Surrogate-model predictions

Formula & Functional & Remark & Separation work [J/m^2] \\
\hline
CaNb$_{2}$O$_{4}$ (100) on MgF$_{2}$ (100) & ML-r2SCAN+rVV10 & - & 0.64 \\
Tc (0001) on cubic C (100) & ML-r2SCAN+rVV10 & this method failed a lab check: work of separation & 5.37 \\
TbMg (100) on BaO$_{2}$ (001) & ML-r2SCAN+rVV10 & this method failed a lab check: work of separation & 6.22 \\
LaPb$_{3}$ (100) on BaGeF$_{6}$ (10-10) & ML-r2SCAN+rVV10 & this method failed a lab check: work of separation & 0.67 \\
Sr$_{2}$Ru$_{3}$O$_{10}$ (100) on α-W (110) & ML-r2SCAN+rVV10 & - & 3.23 \\
Pnma Ru4Si3(010) on Fd-3m YNi2(111) & ML-r2SCAN+rVV10 & - & 3.42 \\
Sb$_{2}$Te (0001) on cubic ZnS (110) & ML-r2SCAN+rVV10 & this method failed a lab check: work of separation & 0.31 \\
PtGe (001) on YMg (100) & ML-r2SCAN+rVV10 & - & 3.46 \\
MnPt (001) on MgH$_{2}$ (100) & ML-r2SCAN+rVV10 & this method failed a lab check: work of separation & 1.64 \\
Zr$_{5}$Si$_{3}$ (0001) on hexagonal La (0001) & ML-r2SCAN+rVV10 & - & 2.52 \\
P6/mmm YCo5(11-21) on Im-3m Cs(110) & ML-r2SCAN+rVV10 & - & 1 \\
Co$_{2}$MnGa (100) on Cr$_{5}$B$_{3}$ (101) & ML-r2SCAN+rVV10 & - & 5.68 \\
TiIr$_{3}$ (110) on AlB2-type YSi$_{2}$ (10-11) & ML-r2SCAN+rVV10 & - & 4.69 \\
Cr$_{3}$C$_{2}$ (001) on TiO$_{2}$ (101) (P4$_{2}$/mnm) & ML-r2SCAN+rVV10 & this method failed a lab check: work of separation & 2.55 \\
Nb$_{5}$Se$_{4}$ (100) on NbP (101) & ML-r2SCAN+rVV10 & - & 1.86 \\
Nb (110) on CrB (021) & ML-r2SCAN+rVV10 & - & 6.64 \\